Learned estimates of DFT results for possibly hypothetical materials (not first-principles results):

With ML-r2SCAN, we obtain for Fe₄₁Ni₃₂Ta₂₃C₄ metallic glass (at.%) (remark: a learned potential made the glass) a dens. of 11.06 g/cm^3. Calculations on Co on Bi's site in Gd2LuBiO6 (space group P21) (in the growth that favours it most) with ML-r²SCAN with HSE06 band edges (remark: further charges may be stable) yield a formation energy with the Fermi level at midgap of 0.77 eV. With ML-r²SCAN+rVV10, we obtain for two-layer SbPO₃ (remark: this method failed a lab check) a work of separation W_sep of 0.316 J m⁻². Calculations on a neutral Co monovacancy in monoclinic BaCo₂Sb₂ (space group P2₁/c, monoclinic) (in the cobalt-rich limit) with ML-r²SCAN+rVV10 yield a formation energy of 0.00 eV.